Calculated results with some random noise added

4H-SiC, silicon substituting for carbon next to a Ti_Si substitution
functional: approximate HSE06
binding energy (positive if they attract) (Si_C(+1) + Ti_Si(0) → Si_C–Ti_Si(+1)): 1.02 eV

ferroelectric orthorhombic HfO2, Sc_Hf substitutional defect next to the Ta-on-Hf substitution
functional: approximate HSE06
remark: the host may rearrange around Sc_Hf(+1)
pair binding energy for a Fermi level at the host's own trapped hole's level: -0.11 eV